Sc3Cu12Sn in P4/mmm / ML-r2SCAN / volume-normalised absorption cross-section of a small spherical particle in water over 400–700 nm: 18 μm²/μm³
ScAl2Sb2 in I4/mmm / ML-r2SCAN / stiffness matrix element C44: 15 GPa
YNiSi in P4/nmm / ML-r2SCAN / volume-normalised absorption cross-section of a small spherical particle in water over 700–1350 nm: 7.9 μm²/μm³
HoAgAl in C2/m / ML-r2SCAN / mean imaginary part of the interband dielectric function from 800 to 2500 nm: 37
AlCoSO6 in P3 / ML-r2SCAN / in-plane (ab) hole effective mass: 9 m_0
C10H23NOCd in P21 / ML-r2SCAN with spin–orbit coupling / conduction band spin splitting parameter α_c: 0.065 eV Å
ordered Ga0.75Al0.25N in Cm / ML-r2SCAN / electron polaron mass: 0.24 m_0
Ba2GeReSb4 in P21/m / ML-r2SCAN / solar absorptance at zero transmittance: 54 %
La5Ir2In in I4/mcm / ML-r2SCAN / volume-normalised absorption cross-section of a small spherical particle in water over 700–1350 nm: 5.0 μm²/μm³
AlGaN2(000-1) covered by Sn4As3 / ML-r2SCAN with HSE06 band edges (remark: this method failed a lab check) / Schottky barrier height for holes: 1.9 eV
ordered Mg0.5Zn1.5Zr2Ni3Rh in P-3m1 / ML-r2SCAN / interband imaginary permittivity ε″ at 1 eV: 36
Y2Pt4CaGa3 in P-4m2 / ML-r2SCAN / reflectance (λ = 550 nm): 48 %
V6NiRh5 in Immm / ML-r2SCAN / spin polarization ratio at the Fermi level: 8 %
Ti2Al8V28Si2Sn7N14 in P3m1 / ML-r2SCAN / spin polarization ratio at the Fermi level: 4 %
MgSc6Sn9Pt2 in P4/nbm / ML-r2SCAN / bulk modulus −V(∂P/∂V): 78 GPa
ZnAl4Se5 in P3m1 / an ML model of an independent-particle absorption spectrum (r2SCAN, shifted to HSE06's gap) / refractive index at 589 nm: 2.6